Surrogate-model predictions

formula  symmetry  case  method  migration barrier [eV]
tetragonal O3SrTi  I4/mcm  N–vacancy pair moving on the O sublattice, +3 charge state  ML-predicted HSE  1.05
θ-Al2O3  C2/m  migration of the Cu interstitial, neutral  surrogate r²SCAN  0.17
bixbyite In2O3  Ia-3  migration of the Ge interstitial, +4 charge state  ML-estimated HSE  1.47
monoclinic HfO2  P2_1/c  migration of the Mn interstitial, neutral  estimated HSE  2.72
rock-salt MgO  Fm-3m  migration of the Pt interstitial, neutral  surrogate r²SCAN  0.81
ZnSe  F-43m  Sn migration by the interstitial mechanism, zinc-blende, charge +2  ML-predicted HSE  1.02
rutile O2Sn  P4_2/mnm  migration of the Pd interstitial, +3 charge state  ML-estimated HSE  0.99
tetragonal O2Zr  P4_2/nmc  migration of the Zn interstitial, neutral  ML-r²SCAN  1.44
3C-CSi  F-43m  N–vacancy pair moving on the Si sublattice, +3 charge state  ML-r²SCAN  6.73
Ge  Fd-3m  Ag migration by the interstitial mechanism, diamond-cubic, charge +2  ML-r²SCAN  0.46
zinc-blende TeZn  F-43m  As–vacancy pair moving on the Te sublattice, +3 charge state  ML-predicted r²SCAN  1.29
diamond-cubic Si  Fd-3m  Lu–vacancy pair moving on the Si sublattice, -1 charge state  ML-estimated r²SCAN  2.51